Inset: Ge0.9Sn0.1HfSe3; ML-estimated band gap = 1.47 eV.
RT ML-estimated band-gap energy of Bi₆Li₄O₂₁: 1.8 eV